Estimates for ideal, clean interfaces

ML-r2SCAN+rVV10 gives hexagonal Ta2AlC (0001) deposited on cubic CdSe (110) (remark: this method failed a lab check: work of separation) a work of separation of 2.28 J/m².

ML-r2SCAN+rVV10 gives tetragonal ZnSnSb2 (110) deposited on orthorhombic Rb2ZnCl4 (010) a work of separation of 0.32 J/m².